Machine-learning estimates, not calculations

We ran estimated HSE06 on a complex of P replacing an O atom and a Te_O substitution in α-quartz SiO2 (remark: shallow levels aren't counted) and found that its ε(+2/+1) referenced to the valence band edge is 1.54 eV.

When a complex of the Cu-on-Ti substitution and La on the Sr sublattice at nearest-neighbour separation in tetragonal SrTiO3 is calculated with ML-HSE06 (remark: shallow levels aren't counted), the +2/+1 thermodynamic level (from VBM) is 0.36 eV.